Machine-learning estimates, not calculations

## Mg(0001) with a MoP(0001) overlayer
ML-predicted r2SCAN+rVV10 results
interface separation energy: 3.35 J/m²